# Estimates from a network trained on simulations

an ML model of the study of a defect (r2SCAN, against HSE06's band edges) gives a substitutional Zn impurity at the Al site in ordered AlSb0.125As0.875 (space group F-43m) (remark: further charges may be stable) a defect's formation energy in mid-gap, under the growth that favours it of 0.46 eV.